Estimated by a model fitted to DFT

Compound & Symmetry & System & Functional & Remark & Result \\
\hline
α-Al2O3 & R-3c & interstitial Mn next to interstitial Ni & surrogate HSE & shallow levels aren't counted & (3+/4+) CTL above the VBM 2.08 eV \\
tetragonal GeO2 & - & Li_Ge–K_Ge pair & ML-estimated HSE & shallow levels aren't counted & (3-/2-) CTL above the VBM 2.42 eV \\
monoclinic HfO2 & - & complex formed by vanadium at an interstitial site and nitrogen at an interstitial site & surrogate HSE & shallow levels aren't counted & (5+/6+) CTL above the VBM 0.49 eV \\
4H-SiC & - & O_i–K_i pair & ML-predicted HSE & shallow levels aren't counted & (-/+) CTL above the VBM 2.11 eV \\
hafnium zirconium oxide HfZrO4 & Pc, #7 & V_Zr–B_Zr pair, ordered alloy & ML-estimated HSE & shallow levels aren't counted & (2-/-) CTL above the VBM 1.76 eV \\
cubic diamond (C) & - & C_i–Pd_C pair & estimated HSE & shallow levels aren't counted & (+/2+) CTL above the VBM 0.5 eV \\
low quartz (SiO2) & - & Be_i–P_Si pair & ML-HSE & shallow levels aren't counted & (-/+) CTL above the VBM 6.53 eV \\
monoclinic Ga2O3 & - & Cu_i–Cl_i pair & ML-predicted HSE & shallow levels aren't counted & (+/2+) CTL above the VBM 2.36 eV \\
baddeleyite (ZrO2) & - & Co_i–K_Zr pair & ML-estimated HSE & shallow levels aren't counted & (+/2+) CTL above the VBM 1.11 eV \\